Surrogate-model predictions

Within ML-predicted DFT-HSE06, the ($\mathrm{Li_{i}}$–$\mathrm{Br_{O}}$) defect complex in zinc monoxide is found to have a complex binding energy (Fermi energy at the valence band edge, isolated defects minus complex) of -0.36 eV.

Within ML-DFT-r2SCAN, As migration by the interstitial mechanism in ZrSiO4 (space group I41/amd) (zircon-type, charge +3) is found to have a migration barrier of 1.36 eV.

Within estimated DFT-HSE06, a vacancy of O next to interstitial F in HfZrO4 (space group Pc) (an ordered alloy) is found to have a complex binding energy (neutral defects, isolated defects minus complex) of 3.75 eV.

The ($\mathrm{V_{Al}}$–$\mathrm{Zn_{Al}}$) defect complex in theta-aluminum(III) oxide was studied in estimated DFT-HSE06 (remark: shallow levels aren't counted), where its (2+/+) charge transition level above the VBM equals 0.09 eV.

Within ML-predicted DFT-HSE06, the ($\mathrm{Y_{Ga}}$–$\mathrm{O_{N}}$) defect complex in gallium mononitride is found to have a complex binding energy (Fermi energy at the valence band edge, isolated defects minus complex) of 0.45 eV.

Diffusion of the $\mathrm{Mo_{Sn}}$-$\mathrm{V_{Sn}}$ complex in rutile tin(IV) oxide (space group No. 136) (charge state -2) was studied in surrogate DFT-HSE06, where its migration barrier equals 3.86 eV.

Cd on Ga's site next to interstitial O in zinc-blende GaP (space group F-43m) was studied in ML-DFT-HSE06, where its complex binding energy (neutral defects, isolated defects minus complex) equals -0.04 eV.

Sb migration by the vacancy mechanism in Ge (space group Fd-3m) (diamond-cubic, on Ge's site, paired with a vacancy of Ge, charge 0) was studied in ML-estimated DFT-r2SCAN, where its migration barrier equals 0.91 eV.

A vanadium interstitial defect paired with a F dopant on an O site in hexagonal lanthanum sesquioxide was studied in ML-DFT-HSE06 (remark: shallow levels aren't counted), where its (4+/3+) charge transition level below the CBM equals 2.67 eV.

The ($\mathrm{Na_{i}}$–$\mathrm{Be_{i}}$) defect complex in 2H-tungsten(IV) sulfide was studied in estimated DFT-HSE06, where its complex binding energy (neutral defects, isolated defects minus complex) equals 0.27 eV.

The ($\mathrm{N_{i}}$–$\mathrm{Y_{Hf}}$) defect complex in ferroelectric orthorhombic hafnium(IV) oxide was studied in surrogate DFT-HSE06, where its complex binding energy ($\mathrm{Y_{Hf}}$[−] + $\mathrm{N_{i}}$[+] → ($\mathrm{Y_{Hf}}$–$\mathrm{N_{i}}$)[0], isolated defects minus complex) equals 0.39 eV.

The ($\mathrm{Y_{Al}}$–$\mathrm{As_{N}}$) defect complex in aluminium nitride was studied in estimated DFT-HSE06 (remark: shallow levels aren't counted), where its (3+/2+) charge transition level above the VBM equals 0.63 eV.

The ($\mathrm{S_{C}}$–$\mathrm{S_{C}}$) defect complex in 4H-carborundum was studied in ML-predicted DFT-HSE06, where its complex binding energy (Fermi energy at the conduction band edge, isolated defects minus complex) equals 0.27 eV.

Within ML-DFT-HSE06, the ($\mathrm{Mn_{i}}$–$\mathrm{H_{i}}$) defect complex in elemental silicon is found to have a complex binding energy (neutral defects, isolated defects minus complex) of 2.22 eV.

Within estimated DFT-HSE06, the ($\mathrm{O_{Ge}}$–$\mathrm{B_{Ge}}$) defect complex in zincblende SiGe (an ordered alloy) (remark: shallow levels aren't counted) is found to have a (0/−) charge transition level above the VBM of 0.68 eV.

Within estimated DFT-HSE06, the ($\mathrm{Li_{i}}$–$\mathrm{K_{i}}$) defect complex in alpha-quartz silicon(IV) oxide (space group No. 154) is found to have a complex binding energy ($\mathrm{K_{i}}$[−] + $\mathrm{Li_{i}}$[+] → ($\mathrm{K_{i}}$–$\mathrm{Li_{i}}$)[0], isolated defects minus complex) of 2.09 eV.

The ($\mathrm{Fe_{i}}$–$\mathrm{V_{Cu}}$) defect complex in cubic red copper oxide (space group No. 224) was studied in ML-DFT-HSE06, where its complex binding energy ($\mathrm{V_{Cu}}$[−] + $\mathrm{Fe_{i}}$[+] → ($\mathrm{V_{Cu}}$–$\mathrm{Fe_{i}}$)[0], isolated defects minus complex) equals 1.89 eV.

Within ML-DFT-HSE06, a vacancy of Hf next to interstitial Be in HfSiO4 (space group I41/amd) is found to have a complex binding energy (neutral defects, isolated defects minus complex) of 10.54 eV.

Within estimated DFT-HSE06, migration of the Ta interstitial in anatase titanium(IV) oxide (space group No. 141) (charge state +5) is found to have a migration barrier of 2.39 eV.

Within ML-DFT-HSE06, the ($\mathrm{Cl_{i}}$–$\mathrm{Sc_{In}}$) defect complex in indium monophosphide is found to have a complex binding energy ($\mathrm{Sc_{In}}$[0] + $\mathrm{Cl_{i}}$[−] → ($\mathrm{Sc_{In}}$–$\mathrm{Cl_{i}}$)[−], isolated defects minus complex) of 0.33 eV.

Within ML-estimated DFT-HSE06, the ($\mathrm{P_{N}}$–$\mathrm{C_{Si}}$) defect complex in β-trisilicon tetranitride is found to have a complex binding energy ($\mathrm{C_{Si}}$[2−] + $\mathrm{P_{N}}$[0] → ($\mathrm{C_{Si}}$–$\mathrm{P_{N}}$)[2−], isolated defects minus complex) of 2.49 eV.

Within ML-DFT-HSE06, S on C's site next to interstitial K in C (space group Fd-3m) is found to have a complex binding energy ($\mathrm{S_{C}}$[2+] + $\mathrm{K_{i}}$[+] → ($\mathrm{S_{C}}$–$\mathrm{K_{i}}$)[3+], isolated defects minus complex) of -2.25 eV.

Within ML-predicted DFT-HSE06, Ga migration by the interstitial mechanism in ZnS (space group F-43m) (zinc-blende, charge +1) is found to have a migration barrier of 0.97 eV.

Within ML-DFT-HSE06, the ($\mathrm{Ni_{i}}$–$\mathrm{Mg_{Y}}$) defect complex in cubic yttrium sesquioxide (space group No. 206) is found to have a complex binding energy (neutral defects, isolated defects minus complex) of 3.1 eV.

Within estimated DFT-HSE06, F on O's site next to La on Ga's site in InGaZnO4 (space group P2/m) (an ordered alloy) (remark: shallow levels aren't counted) is found to have a (2+/+) charge transition level above the VBM of 0.04 eV.

Migration of the Pd interstitial in fluorite-type calcium difluoride (space group No. 225) (charge state +2) was studied in ML-predicted DFT-r2SCAN, where its migration barrier equals 2.18 eV.

The ($\mathrm{K_{i}}$–$\mathrm{C_{O}}$) defect complex in C-type scandium sesquioxide was studied in ML-estimated DFT-HSE06 (remark: shallow levels aren't counted), where its (0/−) charge transition level above the VBM equals 3.19 eV.

Al on Zn's site next to interstitial Mn in ZnTe (space group F-43m) was studied in ML-predicted DFT-HSE06 (remark: shallow levels aren't counted), where its (2+/+) charge transition level above the VBM equals 1.15 eV.

Diffusion of the $\mathrm{F_{Si}}$-$\mathrm{V_{Si}}$ complex in fluorite-type nickel disilicide (space group No. 225) was studied in ML-DFT-r2SCAN, where its migration barrier equals 1.55 eV.

Within ML-predicted DFT-r2SCAN, Co migration by the interstitial mechanism in GeO2 (space group P3121) (α-quartz, charge 0) is found to have a migration barrier of 0.38 eV.

Sn migration by the vacancy mechanism in Pt (space group Fm-3m) (fcc, on Pt's site, paired with a vacancy of Pt) was studied in surrogate DFT-r2SCAN, where its migration barrier equals 1.44 eV.

Migration of the W interstitial in cadmium(II) telluride (charge state +1) was studied in ML-estimated DFT-r2SCAN, where its migration barrier equals 0.85 eV.